{"formula": "melt-quenched amorphous Zr0.72Mo0.12N0.11Cu0.05", "xc": "ML-r2SCAN", "remark": "a learned potential made the glass", "ρ [g/cm³]": 6.89}
{"formula": "melt-quenched amorphous P0.61Li0.39", "xc": "ML-r2SCAN+rVV10", "remark": "a learned potential made the glass", "ρ [g/cm³]": 2.99}
{"formula": "melt-quenched amorphous Te0.76As0.13Ge0.11", "xc": "ML-r2SCAN+rVV10", "remark": "a learned potential made the glass", "ρ [g/cm³]": 5.46}
{"formula": "melt-quenched amorphous Te0.51Hf0.39Ag0.1", "xc": "ML-r2SCAN+rVV10", "remark": "a learned potential made the glass", "ρ [g/cm³]": 9.02}
{"formula": "amorphous Sn80Zn10Ag10 oxide", "xc": "ML-r2SCAN+rVV10", "remark": "a learned potential made the glass", "ρ [g/cm³]": 6.61}
{"formula": "amorphous Mo53Al37Si10 oxide", "xc": "ML-r2SCAN+rVV10", "remark": "a learned potential made the glass", "ρ [g/cm³]": 4.02}
{"formula": "amorphous Si62Ba25B13 oxynitride with 7% N", "xc": "ML-r2SCAN+rVV10", "remark": "a learned potential made the glass", "ρ [g/cm³]": 3.31}
{"formula": "melt-quenched amorphous Al0.4Nb0.27Zr0.17Si0.16O1.94", "xc": "ML-r2SCAN+rVV10", "remark": "a learned potential made the glass", "ρ [g/cm³]": 3.90}
{"formula": "amorphous Si87B13 oxynitride with 50% N", "xc": "ML-r2SCAN+rVV10", "remark": "a learned potential made the glass", "ρ [g/cm³]": 2.61}
{"formula": "melt-quenched amorphous Si0.59La0.25P0.16O1.96", "xc": "ML-r2SCAN+rVV10", "remark": "a learned potential made the glass", "ρ [g/cm³]": 3.45}
{"formula": "amorphous Si57Al43 oxynitride with 42% N", "xc": "ML-r2SCAN+rVV10", "remark": "a learned potential made the glass", "ρ [g/cm³]": 2.91}
{"formula": "melt-quenched amorphous Ge0.58Ta0.28Hf0.14O2.14", "xc": "ML-r2SCAN+rVV10", "remark": "a learned potential made the glass", "ρ [g/cm³]": 5.58}
{"formula": "melt-quenched amorphous Bi0.54Ca0.32B0.14O1.34", "xc": "ML-r2SCAN+rVV10", "remark": "a learned potential made the glass", "ρ [g/cm³]": 6.41}
{"formula": "amorphous Co85Al15 oxide", "xc": "ML-r2SCAN+rVV10", "remark": "a learned potential made the glass", "ρ [g/cm³]": 5.24}
{"formula": "melt-quenched amorphous Se0.65As0.29Si0.06", "xc": "ML-r2SCAN+rVV10", "remark": "a learned potential made the glass", "ρ [g/cm³]": 4.17}
{"formula": "melt-quenched amorphous Te0.35Sb0.32Se0.17Si0.16", "xc": "ML-r2SCAN+rVV10", "remark": "a learned potential made the glass", "ρ [g/cm³]": 5.01}
{"formula": "melt-quenched amorphous hafnium tungsten zirconium oxynitride (W/(Hf+W+Zr) = 0.42, Zr/(Hf+W+Zr) = 0.08, N/(N+O) = 0.3)", "xc": "ML-r2SCAN+rVV10", "remark": "a learned potential made the glass", "ρ [g/cm³]": 8.28}
{"formula": "amorphous Fe64P22Sn14", "xc": "ML-r2SCAN", "remark": "a learned potential made the glass", "ρ [g/cm³]": 7.14}
{"formula": "melt-quenched amorphous Al0.74B0.22Si0.04O1.52", "xc": "ML-r2SCAN+rVV10", "remark": "a learned potential made the glass", "ρ [g/cm³]": 2.90}
{"formula": "melt-quenched amorphous Si0.54Ge0.24Te0.22", "xc": "ML-r2SCAN+rVV10", "remark": "a learned potential made the glass", "ρ [g/cm³]": 4.12}
{"formula": "melt-quenched amorphous Hf0.56Si0.26W0.18O2.18", "xc": "ML-r2SCAN+rVV10", "remark": "a learned potential made the glass", "ρ [g/cm³]": 6.54}
{"formula": "a-W0.64Ir0.29Ta0.07", "xc": "ML-r2SCAN", "remark": "a learned potential made the glass", "ρ [g/cm³]": 16.65}
{"formula": "melt-quenched amorphous S0.54Se0.25Ge0.21", "xc": "ML-r2SCAN+rVV10", "remark": "a learned potential made the glass", "ρ [g/cm³]": 3.00}
{"formula": "a-Fe0.7Y0.16B0.07Ni0.07", "xc": "ML-r2SCAN", "remark": "a learned potential made the glass", "ρ [g/cm³]": 6.70}
{"formula": "melt-quenched amorphous Zr0.56Ga0.19Zn0.15Hf0.1O1.75", "xc": "ML-r2SCAN+rVV10", "remark": "a learned potential made the glass", "ρ [g/cm³]": 5.93}
{"formula": "amorphous Ag35Si35Te30", "xc": "ML-r2SCAN+rVV10", "remark": "a learned potential made the glass", "ρ [g/cm³]": 6.03}
{"formula": "amorphous La45Co29Ti26 oxide", "xc": "ML-r2SCAN+rVV10", "remark": "a learned potential made the glass", "ρ [g/cm³]": 5.62}
{"formula": "melt-quenched amorphous S0.56Ge0.28In0.16", "xc": "ML-r2SCAN+rVV10", "remark": "a learned potential made the glass", "ρ [g/cm³]": 3.89}
{"formula": "melt-quenched amorphous Si0.54Zn0.21Sr0.15B0.1O1.59", "xc": "ML-r2SCAN+rVV10", "remark": "a learned potential made the glass", "ρ [g/cm³]": 3.15}
{"formula": "melt-quenched amorphous silicon yttrium titanium oxynitride (Y/(Si+Y+Ti) = 0.15, Ti/(Si+Y+Ti) = 0.09, N/(N+O) = 0.32)", "xc": "ML-r2SCAN+rVV10", "remark": "a learned potential made the glass", "ρ [g/cm³]": 3.19}
{"formula": "melt-quenched amorphous Ta0.79Zr0.21O2.4", "xc": "ML-r2SCAN+rVV10", "remark": "a learned potential made the glass", "ρ [g/cm³]": 7.22}
{"formula": "melt-quenched amorphous In0.69Ge0.23Zn0.08O1.58", "xc": "ML-r2SCAN+rVV10", "remark": "a learned potential made the glass", "ρ [g/cm³]": 6.27}